I4/mmm WSi$_{2}$(101) on F$\bar{4}$3m ZnSe(110)
functional: ML-r2SCAN+rVV10 with HSE06 band edges
remark: this method failed a lab check
n-SBH: 0.6 eV

Fm-3m NdTe(100) on I-42m Cu2CdGeSe4(001)
functional: ML-r2SCAN+rVV10 with HSE06 band edges
remark: this method failed a lab check; 4f levels left out
n-SBH: 0.1 eV

Pnma ZrGe(110) on I4$_{1}$/amd TiO$_{2}$(112)
functional: ML-r2SCAN+rVV10 with HSE06 band edges
remark: this method failed a lab check
n-SBH: 0.2 eV

P6/mmm YSi$_{2}$(10$\bar{1}$0) on P4/nmm LaSF(001)
functional: ML-r2SCAN+rVV10 with HSE06 band edges
remark: this method failed a lab check
n-SBH: 0.0 eV

Fm-3m Ag(111) on Pnma SrZnO2(100), fit 2
functional: ML-r2SCAN+rVV10 with HSE06 band edges
remark: this method failed a lab check
n-SBH: 2.5 eV

Fm$\bar{3}$m NbN(100) on Pnma Ca$_{2}$Si(001)
functional: ML-r2SCAN+rVV10 with HSE06 band edges
remark: this method failed a lab check
n-SBH: 0.6 eV

P4/mmm Ba$_{2}$Nb$_{5}$O$_{9}$(001) on Pn$\bar{3}$m SiC$_{2}$N$_{4}$(100)
functional: ML-r2SCAN+rVV10 with HSE06 band edges
remark: this method failed a lab check
n-SBH: 2.4 eV

Pm$\bar{3}$m TiIr$_{3}$(100) on I$\bar{4}$2m Cu$_{2}$CdSiTe$_{4}$(001)
functional: ML-r2SCAN+rVV10 with HSE06 band edges
remark: this method failed a lab check
n-SBH: 0.8 eV

P$\bar{6}$2m Pd$_{2}$Si(11$\bar{2}$1) on R$\bar{3}$m B$_{6}$P(0001)
functional: ML-r2SCAN+rVV10 with HSE06 band edges
remark: this method failed a lab check
n-SBH: 1.5 eV

C2/m Nb2Se(100) on Pnma SnS(100)
functional: ML-r2SCAN+rVV10 with HSE06 band edges
remark: this method failed a lab check
n-SBH: 0.4 eV

I4/mmm VNi$_{3}$(112) on Fd$\bar{3}$m ZnGa$_{2}$O$_{4}$(100)
functional: ML-r2SCAN+rVV10 with HSE06 band edges
remark: this method failed a lab check
n-SBH: 0.8 eV

P-6m2 NbN(10-10) on P-1 HfZrO4(001) [baddeleyite (001)]
functional: ML-r2SCAN+rVV10 with HSE06 band edges
remark: this method failed a lab check
n-SBH: 2.4 eV

I4/mmm TiAl3(001) on Pnma SrCO3(101)
functional: ML-r2SCAN+rVV10 with HSE06 band edges
remark: this method failed a lab check
n-SBH: 1.6 eV

R$\bar{3}$m PdCoO$_{2}$(01$\bar{1}$5) on Fd$\bar{3}$m La$_{2}$Zr$_{2}$O$_{7}$(110)
functional: ML-r2SCAN+rVV10 with HSE06 band edges
remark: this method failed a lab check
n-SBH: 2.6 eV

P63/mmc Ho(10-10) on P-1 Ca2V2O7(001)
functional: ML-r2SCAN+rVV10 with HSE06 band edges
remark: this method failed a lab check; 4f levels left out
n-SBH: 0.5 eV

Fm$\bar{3}$m Au(110) on Pnma Ca$_{3}$SiO(110)
functional: ML-r2SCAN+rVV10 with HSE06 band edges
remark: this method failed a lab check
n-SBH: 0.8 eV